| Crystal | Method | Contact potential [eV] |
|---|---|---|
| Fm-3m ErSb(100)/Fm-3m Au(110) interface, coincidence cell 3 | ML-r²SCAN+rVV10 | -0.93 |
| Pnma Ni<sub>2</sub>Ge(101)/P6/mmm TiB<sub>2</sub>(0001) interface | ML-r²SCAN+rVV10 | -0.09 |
| I41/amd Sn(110) on Im-3m Nb(110) | ML-r²SCAN+rVV10 | -0.17 |
| Fd-3m ScNi<sub>2</sub>(111)/P6<sub>3</sub>/mmc Ti(0001) interface | ML-r²SCAN+rVV10 | -0.02 |